Estimates, from a fitted model

# ML-estimated stiffness coefficient C44 [GPa]
YFeTi | 22